W3Al4Mg2CaO16 in #1, at 300 K by ML-r2SCAN+U -> κ_L (isotopically pure) 7 W m-1 K-1
Ca2MgFeSi4O12 in C2, at 300 K by ML-r2SCAN+U -> κ_L (isotopically pure) 5 W m-1 K-1
CeTl2Cl6 in #14, at 300 K by ML-r2SCAN+rVV10 -> κ_L (isotopically pure) 0.4 W m-1 K-1
In3AsS3 in #8, at 300 K by ML-DFT (r2SCAN) -> κ_L (isotopically pure) 2.6 W m-1 K-1
Er2Si2O7 in #2, at 300 K by ML-DFT (r2SCAN) -> κ_L (isotopically pure) 2.0 W m-1 K-1
ZrTi2Ca2S8 in P21, at 300 K by ML-DFT (r2SCAN) -> κ_L (isotopically pure) 1.4 W m-1 K-1
Mn2GeSnAs4 in #82, at 300 K by ML-DFT (r2SCAN) -> κ_L (isotopically pure) 11 W m-1 K-1
UCu2Tl2S4 in #12, at 300 K by ML-r2SCAN+rVV10 -> κ_L (isotopically pure) 0.8 W m-1 K-1
Ga2GeO5 in #9, at 300 K by ML-DFT (r2SCAN) -> κ_L (isotopically pure) 9 W m-1 K-1
Zn2MgAs2 in #164, temperature: 300 by ML-DFT (r2SCAN) -> isotopically pure average lattice thermal conductivity at 300 K (r2SCAN, BTE) 2.3 W m-1 K-1
LiZn5Sb3Se in P-1, temperature: 300 by ML-r2SCAN+rVV10 -> isotopically pure average lattice thermal conductivity at 300 K (r2SCAN, BTE) 1.1 W m-1 K-1
AuPrO3 in #57, at 300 K by ML-DFT (r2SCAN) -> κ_L (isotopically pure) 9 W m-1 K-1
Cr4Ca3Sr4O13 in #25, at 300 K by ML-DFT (r2SCAN) -> κ_L (isotopically pure) 4 W m-1 K-1
TiKRbGe3As6 in #15, temperature: 300 by ML-DFT (r2SCAN) -> isotopically pure average lattice thermal conductivity at 300 K (r2SCAN, BTE) 0.8 W m-1 K-1
MoOCl4 in #79, at 300 K by ML-r2SCAN+rVV10 -> κ_L (isotopically pure) 1.4 W m-1 K-1
HgZn2Mg3Sr4Se10 in #5, temperature: 300 by ML-DFT (r2SCAN) -> isotopically pure average lattice thermal conductivity at 300 K (r2SCAN, BTE) 0.6 W m-1 K-1
Ge3As4 in #215 by ML-DFT (r2SCAN) -> isotopically pure average lattice thermal conductivity at 300 K (r2SCAN, BTE) 14 W m-1 K-1
C9H6O3W in P21/m, at 300 K by ML-r2SCAN+rVV10 -> κ_L (isotopically pure) 1.7 W m-1 K-1
SnGa2ZnP4 in #7 by ML-r2SCAN+rVV10 -> isotopically pure average lattice thermal conductivity at 300 K (r2SCAN, BTE) 51 W m-1 K-1
C6H2K2N2O4 in Pnma, at 300 K by ML-DFT (r2SCAN) -> κ_L (isotopically pure) 1.1 W m-1 K-1
BaGeB2Se6 in #1, temperature: 300 by ML-DFT (r2SCAN) -> isotopically pure average lattice thermal conductivity at 300 K (r2SCAN, BTE) 1.5 W m-1 K-1
InZnSiAs3 in #8, at 300 K by ML-r2SCAN+rVV10 -> κ_L (isotopically pure) 14 W m-1 K-1
NpNaTe2O8 in #2 by ML-DFT (r2SCAN) -> isotopically pure average lattice thermal conductivity at 300 K (r2SCAN, BTE) 2.2 W m-1 K-1
Ga2MgBiO6 in #15, at 300 K by ML-DFT (r2SCAN) -> κ_L (isotopically pure) 5 W m-1 K-1